ML-r2SCAN meta-GGA gives La2AuRhO6 (R-3) (at 300 K) a median free path (heat carriers) of 5.9 nm.
ML-r2SCAN meta-GGA gives Sc6In4Ag15Pd15 (C2) a lowest plasmon of 9.3 eV.